Estimates, from a fitted model

Columns: ML-estimated bandgap [electron volts]; ML-estimated formation enthalpy [eV per atom]; ML-estimated Debye temperature [K]
BiAgRb2Cl6 | 2.7 -1.48 164
Pb2Co2S3I4 | 1.5 -0.43 141
BiHSO | 1.8 -0.75 213
CsTi0.07Mo1.93O6 | 2.2 -2.13 258
ZrGa8Te3S11 | 2.2 -0.94 252
Rb6Ta1.23Nb2.77Sb22 | 0.62 -0.32 157
CuBaNF | 1.4 -1.57 271
V2SmLaO8 | 3.4 -3.16 377
Al2SeO6 | 5.3 -2.27 770
Y2Rb3Li3S3Se3 | 3.2 -1.80 249
Pb6In10O21 | 2.8 -1.64 272
CdAgYP2 | 1.0 -0.75 281
KGe2F7 [P2/m, monoclinic] | 6.3 -2.63 251
Al0.72Ga0.28As | 2.2 -0.55 371
SnCsTe3 | 0.9 -0.60 116
Rb0.25Cs0.75F [Fm-3m, cubic] | 9.7 -2.87 183
GaNaSe2 | 2.9 -1.02 207
SrIr4In1.3Zn0.7Ge4 | 0.32 -0.50 267
InAsSb2O6 [R-3, rhombohedral] | 3.2 -1.49 250
K0.05Cs0.95CSN | 5.2 -0.49 133
Tl4Zr3Se15 | 1.1 -0.78 165
GaZnLa2O6 | 4.2 -2.98 420
InGaNiS4 | 1.5 -0.77 253
CaB5AuO10 | 3.1 -2.46 536
Rb0.98K0.02Br | 7.0 -2.03 135
CdHoRbTe3 | 1.8 -1.19 145
AuCrZnO4 | 1.7 -1.43 290
CoRb2S2 [Ibam, orthorhombic] | 2.3 -1.07 190
Ti3MgGa2S10 | 1.2 -1.29 339
Tb3Lu2Na3P6O24 | 7.0 -3.18 450
Ni0.2Zn0.8H2SeO5 | 4.2 -1.13 374
KB0.8N0.2O3 | 3.5 -1.63 298